Machine-learning estimates, not calculations

At the ML-predicted r2SCAN+rVV10 level, P4/mmm NbIr(101) on I41/a BaMoO4(101) (remark: this method failed a lab check: work of separation) shows a work of separation of 0.99 J/m².
At the ML-predicted r2SCAN+rVV10 level, tetragonal TiH2(112)/CsCl-type NdCd(110) shows a work of separation of 1.99 J/m².
According to ML-predicted r2SCAN+rVV10, cubic Ir(100)/orthorhombic TiGe2(010) has a work of separation of 4.57 J/m².
At the ML-predicted r2SCAN+rVV10 level, orthorhombic Cu2SnTe3(121)/fcc Ag(111) shows a work of separation of 1.1 J/m².
At the ML-predicted r2SCAN+rVV10 level, fcc Cu(110)/trigonal Nd2O2Se(0001) (remark: this method failed a lab check: work of separation) shows a work of separation of 1.34 J/m².
At the ML-predicted r2SCAN+rVV10 level, orthorhombic NiGe(001)/cubic BeS(100) (remark: this method failed a lab check: work of separation) shows a work of separation of 0.88 J/m².
According to ML-predicted r2SCAN+rVV10, CsCl-type YbIn(100)/hexagonal YGa2(10-11) has a work of separation of 1.98 J/m².
At the ML-predicted r2SCAN+rVV10 level, tetragonal Zr5Te4(110)/antifluorite K2S(110) (remark: this method failed a lab check: work of separation) shows a work of separation of 0.57 J/m².
At the ML-predicted r2SCAN+rVV10 level, hexagonal LaGa2(10-11)/cubic TaC(100) shows a work of separation of 1.55 J/m².
At the ML-predicted r2SCAN+rVV10 level, orthorhombic SiS2(110)/cubic BaO(100) shows a work of separation of 0.23 J/m².
At the ML-predicted r2SCAN+rVV10 level, cubic ErSb(100)/loellingite FeAs2(101) (remark: this method failed a lab check: work of separation) shows a work of separation of 1.6 J/m².
At the ML-predicted r2SCAN+rVV10 level, Pm-3m SrZrO3(110) on Pnma Sr3SiO(100) shows a work of separation of 0.75 J/m².
At the ML-predicted r2SCAN+rVV10 level, monoclinic Nb2Se(100)/hexagonal Nb5N6(0001) shows a work of separation of 1.72 J/m².
At the ML-predicted r2SCAN+rVV10 level, I4/mmm MoSi2(110) on Pnna BiNbO4(010) (remark: this method failed a lab check: work of separation) shows a work of separation of 0.6 J/m².
According to ML-predicted r2SCAN+rVV10, R-3m PdCoO2(01-15) on Fm-3m ScSe(100) has a work of separation of 2.87 J/m².
At the ML-predicted r2SCAN+rVV10 level, fcc Pd(111)/cubic TmAu(110) shows a work of separation of 3.95 J/m².
At the ML-predicted r2SCAN+rVV10 level, cubic Cu3Au(110)/tetragonal CuAlS2(110) (remark: this method failed a lab check: work of separation) shows a work of separation of 1.56 J/m².
According to ML-predicted r2SCAN+rVV10, cubic ZrRh3(111)/orthorhombic BaSiO3(001) (remark: this method failed a lab check: work of separation) has a work of separation of 1.42 J/m².
According to ML-predicted r2SCAN+rVV10, β′-NbRu(111)/hexagonal AlN(10-10) (remark: this method failed a lab check: work of separation) has a work of separation of 2.62 J/m².
At the ML-predicted r2SCAN+rVV10 level, orthorhombic ScGe(001)/cubic LaMg(111) shows a work of separation of 1.92 J/m².
According to ML-predicted r2SCAN+rVV10, Pm-3m HoTl(110) on P6/mmm YSi2(10-10) has a work of separation of 1.84 J/m².
At the ML-predicted r2SCAN+rVV10 level, tetragonal Ti5Se4(100)/orthorhombic Ba2ZnAs2(010) (remark: this method failed a lab check: work of separation) shows a work of separation of 0.45 J/m².
According to ML-predicted r2SCAN+rVV10, L12 VRh3(110)/orthorhombic IrGe(001) has a work of separation of 3.9 J/m².
According to ML-predicted r2SCAN+rVV10, monoclinic TaSb2(001)/cubic TiCoSb(110) (remark: this method failed a lab check: work of separation) has a work of separation of 2.75 J/m².